Surrogate-model predictions

* Pm-3m TbHg(111)/P-3m1 MgO2H2(0001): ML-r2SCAN+rVV10 (remark: this method failed a lab check: work of separation) interfacial work of separation 0.9 J/m2